Estimated by a model fitted to DFT

## Im-3m Li(110) on F-43m TaRuSb(100)
surrogate r2SCAN+rVV10 results
remark: this method failed a lab check: work of separation
W_sep: 1.91 J/m^2

## rhombohedral LaCuO3(01-12) on a TaN(10-11) (P-62m) substrate
surrogate r2SCAN+rVV10 results
W_sep: 4.69 J/m^2

## R-3m AgScO2(0001) on P-4m2 AlInP2(100) [zincblende (110)]
surrogate r2SCAN+rVV10 results
W_sep: 1.7 J/m^2

## cubic YB6(110) on an orthorhombic PdSi(101) substrate
surrogate r2SCAN+rVV10 results
W_sep: 2.35 J/m^2